These calculated values have been blurred a little, so none is exact

With approximate HSE, we obtain for the Ti–vacancy complex (Ti(Mg)–V(O)) in MgO in Fm-3m a (2+/1+) CTL below the CBM of 3.21 eV. With approximate HSE, we obtain for the Y–vacancy complex (Y(Al)–V(Al)) in wurtzite AlN (remark: Y_Al–v_Al(+1) can rearrange into a lower defect; Y_Al–v_Al can rearrange into a lower defect; the host may rearrange around Y_Al–v_Al(+1)) a (1+/0) CTL below the CBM of 4.76 eV. With approximate HSE, we obtain for the Mg–Ta complex (Mg(Hf)–Ta(Hf)) in HfO4Zr in Pc (ordered alloy phase) (remark: some electrons of Mg_Hf–Ta_Hf(-5) may be the host's own; Mg_Hf–Ta_Hf(-5) may not be converged) a (2−/5−) CTL below the CBM of 0.63 eV. Calculations on Al on Ga's site next to B on Ga's site in wurtzite GaN in P63mc with approximate HSE yield a (1+/0) CTL below the CBM of 2.74 eV.